{"compound": "Ti2MnNiGeRh", "space_group": "Pm-3m", "system": "(210) surface", "method": "ML-r²SCAN", "work function [eV]": 4.0}
{"compound": "LaRh3As2", "space_group": "C2/m", "method": "ML-r²SCAN", "energy of formation [eV/atom]": -0.9}
{"compound": "P63/mmc MnSb(10-10) on F-43m SiGe(110)", "method": "ML-r²SCAN+rVV10", "remark": "this method failed a lab check", "work of separation [J/m²]": 1.6}
{"compound": "Cu6Ga6Sn", "space_group": "Immm", "method": "ML-r²SCAN", "phonon-limited resistivity at 300 K [μΩ cm]": 12}
{"compound": "C2/m Ca3V2O8(201) on Imma MgB7(011)", "method": "ML-r²SCAN+rVV10 with HSE06 band edges", "valence offset (film less substrate) [eV]": -3.3}
{"compound": "Ti4Os2O", "space_group": "Fd-3m", "method": "ML-r²SCAN", "predicted band gap [eV]": 0.0}
{"compound": "Y2Ni3Zn", "space_group": "P6_3/mmc", "method": "ML-r²SCAN", "predicted band gap [eV]": 0.0}
{"compound": "Mo5Si2 (2 1 5) surface", "space_group": "I4_1/amd", "method": "ML-r²SCAN", "surface energy [J/m2]": 2.7}
{"compound": "HfSi on GaN(0001)", "method": "ML-r²SCAN with HSE06 band edges", "remark": "this method failed a lab check", "electron barrier [eV]": 0.5}
{"compound": "Mg3SbAs", "space_group": "I4/m", "method": "ML-HSE06", "predicted band gap [eV]": 1.6}
{"compound": "ScRh3 (100) (Pm-3m)/HgCdTe2 (001) (P-4m2) [zincblende (100)]", "method": "ML-r²SCAN+rVV10", "remark": "this method failed a lab check", "work of separation [J/m²]": 2.2}
{"compound": "amorphous SiO2/HfO2 with an oxide layer of 50% Ge and 50% Ra", "method": "ML-r²SCAN", "remark": "a learned potential made the glass; this method failed a lab check; the HfO2 is largely crystalline", "threshold shift [V]": -0.78}